A fitted model's guesses for materials that may not exist.

| formula | space group | case | theory | remark | result |
|---|---|---|---|---|---|
| non-crystalline tantalum indium yttrium zirconium oxide (In/(Ta+In+Y+Zr) = 0.29, Y/(Ta+In+Y+Zr) = 0.17, Zr/(Ta+In+Y+Zr) = 0.16) | - | - | ML-r2SCAN with HSE06's shift | a learned potential made the glass; this method failed a lab check | estimated Tauc bandgap Eg 4.61 eV |
| RbLi₂TiBr₆ | P1̄, triclinic | - | ML-r2SCAN+U+rVV10 | - | effective mass of holes 8.1 m0 |
| La₃YAs₅ | P6̄2m, hexagonal | single As ↔ Y site swap, charge: 0 | ML-r²SCAN | - | energy cost of swapping two nearby atoms 3.92 eV |
| MgSe | Cmcm, orthorhombic | - | ML-r²SCAN | without LO-TO splitting | highest-frequency Γ mode without LO–TO splitting 304 cm⁻¹ |
| PbMo on amorphous HfO2 | - | - | ML-r²SCAN | a learned potential made the glass | work per unit area to separate the interface without relaxation 0.32 J/m2 |
| ordered Ba₀.₈₇₅Sr₀.₁₂₅ZrO₃ | I4mm, tetragonal | vacancy-mediated oxygen self-diffusion, ion charge: -2, path: the easiest | ML-HSE06 on a learned potential's paths | - | migration barrier Em 0.73 eV |
| Cr3Sb(PO4)4 | Pm | - | ML-r2SCAN+U | - | effective mass of holes 4.2 m0 |
| C₃H₁₀Cl₂N₂O₄ | P1̄, triclinic | - | ML-r2SCAN+rVV10 | - | effective mass of holes 10.5 m0 |
| interface of Zn₀.₆₈₇₅Cd₀.₃₁₂₅S₀.₇₅Se₀.₂₅ with AlSb₀.₈₇₅As₀.₁₂₅, (001) orientation, at the in-plane lattice constant of In₀.₇₅Ga₀.₂₅P | - | - | ML-HSE06 with spin–orbit coupling | this method failed a lab check | conduction band offset ΔEc (positive if lower in Zn₀.₆₈₇₅Cd₀.₃₁₂₅S₀.₇₅Se₀.₂₅) 0.40 eV |
| BeSnAsP | Cc, monoclinic | tellurium on the arsenic site | ML-HSE | further charges may be stable | (0/+1) defect level above the top of the valence band 1.32 eV |
| ordered KGa₀.₅Al₀.₅Se₂ | I4̄, tetragonal | - | ML-r2SCAN+rVV10 | - | estimated band gap 2.84 eV |
| non-crystalline yttrium tantalum silicon oxide (Ta/(Y+Ta+Si) = 0.23, Si/(Y+Ta+Si) = 0.21) | - | - | ML-r²SCAN | a learned potential made the glass | ε(0) 15.6 |
| W(Hf) alloy at 400 K | - | - | ML-r²SCAN | - | Gibbs free energy of grain boundary segregation -0.69 eV |
| a-Tm₀.₈Tb₀.₂O₁.₅–GaN interface | - | - | ML-r2SCAN with hybrid band edges | a learned potential made the glass; this method failed a lab check; 4f levels left out | electron barrier height 1.34 eV |
| Ra₃BiFeTi₃O₁₂ | R3m, rhombohedral | - | ML-PBEsol+U | - | high-frequency relative permittivity 6.27 |
| KSrNb2O6F | Immm | - | ML-r²SCAN | - | estimated band gap 2.57 eV |
| MnPd | I41/amd | (100) surface | ML-r²SCAN | - | E_vac − EF 4.24 eV |
| InSc₁₅O₂₄ | P1, triclinic | - | ML-r²SCAN | - | rigidity modulus 83 GPa |
| SrF₂(111) with a Pb(111) overlayer | - | - | ML-r2SCAN+rVV10 with HSE06 band edges | - | n-type SBH 3.40 eV |
| ScNiGeO₄ | Pmna, orthorhombic | - | ML-r2SCANh | without LO-TO splitting | highest-frequency Γ mode without LO–TO splitting 790 cm⁻¹ |
| Nb2Ir2AlAs | P-4m2 | - | ML-r²SCAN | - | enthalpy of formation -0.74 eV per atom |
| trigonal CaZn₂As₂(101̄1) with a B2 HoRh(111) overlayer | - | - | ML-r2SCAN+rVV10 with HSE06 band edges | this method failed a lab check; 4f levels left out | n-type SBH 0.76 eV |
| R-3m KHoS2(10-14) on F-43m CdTe(110) | - | - | ML-r2SCAN+rVV10 | this method failed a lab check | interface separation energy 0.35 J/m2 |
| Rb2Mg3(SeO3)4 | P-1 | (01-1) surface, from the bulk band edges | ML-HSE | - | ionisation energy 6.78 eV |
| Mg₄TiIn₂Pt₂Rh₂ | P3̄m1, trigonal | - | ML-r²SCAN | - | incompressibility 118 GPa |
| Hf₃Ga₅ | Cmcm, orthorhombic | - | ML-r²SCAN | - | incompressibility 125 GPa |
| Mo3Ba on amorphous HfSiO4 | - | - | ML-r²SCAN | a learned potential made the glass | work per unit area to separate the interface without relaxation 1.95 J/m2 |
| SrHf(PO₄)₂ | I4̄2d, tetragonal | 300 K | ML-r²SCAN | - | κL (isotopically pure) 3.9 W/m·K |
| Ni(111) on CuAlO2(01−12) (delafossite structure) | - | - | ML-r2SCAN+rVV10 with HSE06 band edges | - | n-type SBH 1.84 eV |
| Pd | Fm-3m | dilute Ti solute | ML-r²SCAN | - | enthalpy of solution from the pure element -3.23 eV |
| Bi₃InS₆ | P2₁/m, monoclinic | - | ML-HSE06 with spin-orbit coupling | - | estimated band gap 1.44 eV |
| Fe₃GaN (112̄8) surface | P6₃mc, hexagonal | - | ML-r²SCAN | - | surface energy per unit area 1.49 J/m2 |